| Formula | Space group | Case | Method | Remark | Result |
|---|---|---|---|---|---|
| C in the Mo matrix (T = 550 K) | - | - | ML-r²SCAN | - | Gibbs energy of GB segregation -2.27 eV |
| RbKSe | Pnma | missing Se atom (v_Se) | ML-r²SCAN+rVV10 with HSE06 band edges | further charges may be stable | (+/0) charge transition level above the VBM 2.39 eV |
| Na3TeF | Pm-3m | - | ML-r²SCAN | - | elastic shear modulus 23.7 GPa |
| SrCa2Y6O12 | P-1 | - | ML-r²SCAN | - | static εr 17.4 |
| MnGeO3 (manganese metagermanate) | R-3 | neutral missing O atom (v_O), O-rich conditions | ML-r²SCANh | - | formation enthalpy 4.90 eV |
| monolayer WSSe (Se side down) on HfN(100) | - | - | ML-r²SCAN+rVV10 | - | unrelaxed work of adhesion 0.98 J m-2 |
| Na(110) on B-ended MoB2(0001) (rhombohedral MoB2 structure) | - | - | ML-r²SCAN+rVV10 | this method failed a lab check | work of separation (WoS) 1.99 J m-2 |
| stack with a mixed oxide of gallium (75%) and zirconium (25%) between amorphous SiO2 and amorphous HfO2 | - | - | ML-r²SCAN | a learned potential made the glass; this method failed a lab check; the HfO2 is largely crystalline | threshold voltage shift ΔVth 0.078 V |
| Pu2Hf4ThN4 | P-3m1 | - | ML-r²SCAN | - | predicted band gap 0.00 eV |
| Fe5Co2Cu | P-3m1 | - | ML-r²SCAN | - | electron-phonon resistivity at 300 K 4.8 uOhm cm |
| film of LaRu2(110) [Fd-3m] on LiB3O5(100) [Pna2_1] | - | - | ML-r²SCAN+rVV10 | this method failed a lab check | work of interfacial separation 1.32 J m-2 |
| Im-3m Ta(110) on R-3m RbTmO2(10-14), fit 2 | - | - | ML-r²SCAN+rVV10 | this method failed a lab check | work of interfacial separation 1.21 J m-2 |
| NaInF3 | C2/m | - | ML-r²SCAN | - | CBM effective mass 0.77 m_e |
| V (vanadium) | P4_2/mnm | (100) facet | ML-GGA-PBEsol | - | workfunction 3.99 eV |
| Ca6SnO8 | Fm-3m | interstitial Li atom (Li_i), optimal growth conditions for forming the defect | ML-r²SCAN with HSE06 band edges | further charges may be stable | defect formation energy at mid-gap -0.46 eV |
| LaAlO3(11-20) [R-3c] covered by CaPtO3(010) [Cmcm] | - | - | ML-r²SCAN+rVV10 with HSE06 band edges | - | barrier height for holes going from CaPtO3 to LaAlO3 0.92 eV |